According to ML-r2SCAN+rVV10, P<sub>3</sub>H<sub>5</sub>KN<sub>2</sub>O<sub>5</sub> (Pnnm, #58) has a vibrational free energy (298 K) of 144 meV/atom.
At the ML-DFT (r2SCAN) level, Zr<sub>3</sub>Ga<sub>2</sub>Ge<sub>4</sub> (C2/m, #12) shows a highest plasma frequency of 3.96 eV.
At the ML-r2SCAN+U level, La<sub>2</sub>CoMn<sub>3</sub>O<sub>10</sub> (P2/c, #13) shows a distance to the next valence band of its spin of 0.039 eV.
According to ML-r2SCAN+U, MgMn<sub>2</sub>Rh<sub>2</sub>O<sub>8</sub> (Imm2, #44) has a density of 5.43 g/cm³.